At the ML-r2SCAN with HSE06 band edges level, NiP on top of GaN(0001) (remark: this method failed a lab check) shows a Schottky barrier to the conduction band of 1.04 eV.
At the ML-r2SCAN with HSE06 band edges level, Nb3Ir on top of ZnO(10-10) (remark: this method failed a lab check) shows a Schottky barrier to the conduction band of -0.13 eV.